{"compound": "NaBr·H2O", "space_group": "Cmcm", "system": "interstitial Na (Na(i)) diffusion, ion charge: 1, path: the easiest", "method": "ML-r²SCAN on a learned potential's paths", "activation energy for migration [eV]": 0.21}